Product: Sm3Co5O12
ML-estimated band gap energy: 0.73 eV
Product: Na2Ti3B8O19
ML-estimated highest zone-centre phonon frequency: 1441 cm⁻¹